Crystal & Symmetry & Method & m_e* [mₑ] \\
\hline
Fe16Te7Se8S & P2 & ML-r2SCAN+rVV10 & 4.8 \\
LaYIn2Se4 & P2/m & ML-r2SCAN+rVV10 & 0.85 \\